| compound | space group | system | functional | remark | result |
|---|---|---|---|---|---|
| FeCrSiB metallic glass (atomic ratio Fe:Cr:Si:B = 53:33:4:10) | - | - | ML-DFT (r2SCAN) | a learned potential made the glass; the modulus is about 15% above a fully relaxed glass's | elastic modulus 144 GPa |
| CaAl2F8 | I-42m | - | ML-hybrid DFT (HSE06) | - | predicted E_gap 9.75 eV |
| film of hexagonal WC(10-10) on hexagonal Cr2AlC(0001) | - | - | ML-r2SCAN+rVV10 | this method failed a lab check | ideal work of separation 6.23 J/m^2 |
| Na15Ag(CN2)8 | Cm | T/K = 300 | ML-r2SCAN+rVV10 | - | phonon thermal conductivity of the isotopically pure crystal 1.63 W/(m·K) |
| Tl2CdCl4 | I4/mmm | Cl interstitial, in the growth limit that most favours this defect | ML-r2SCAN+rVV10 with HSE06 band edges | further charges may be stable | ΔHf (EF = E_VBM + Eg/2) 0.65 eV |
| CsYS2 (0001) | R-3m | - | ML-r2SCAN+rVV10 | - | ionization potential (IP) 1.87 eV |
| monolayer MoTe2 on Re(10-10) | - | - | ML-r2SCAN+rVV10 with HSE06 band edges | this method failed a lab check | n-SBH 0.69 eV |
| V | Im-3m | dilute Ca solute | ML-DFT (r2SCAN) | - | enthalpy of solution from the pure element 3.44 eV |
| LaRh2 on Si(111) | - | - | ML-r2SCAN with HSE06 band edges | this method failed a lab check | n-SBH 0.57 eV |
| TlGaSe2 | C2/c | - | ML-DD-RSH-CAM with spin-orbit coupling | - | predicted E_gap 1.88 eV |
| BaPd2GaAs | P4/nmm | - | ML-DFT (r2SCAN) | - | predicted E_gap 0.00 eV |
| NaTaOCl4 | C2 | - | ML-hybrid DFT (HSE06) | - | ion-clamped dielectric constant 3.25 |
| NiWO4 | C2/m | - | ML-PBEsol+U | - | static dielectric constant ε0 10.1 |
| Bi6MoO9Cl6 | Pc | - | ML-DFT (r2SCAN) | - | effective mass of electrons 1.65 m0 |
| a-AlAsTeS (atomic ratio Al:As:Te:S = 9:14:65:12) | - | - | ML-r2SCAN+rVV10 | a learned potential made the glass | elastic modulus 20.7 GPa |
| BaPdSnBi | Cmcm | - | ML-r2SCAN+rVV10 | - | formation enthalpy -0.78 eV per atom |